# Properties predicted by machine learning for possibly hypothetical materials (not first-principles results)

With ML-DFT-r2SCAN, we obtain for SrRhSn [P213] a reflectance (450 nm) of 47 %.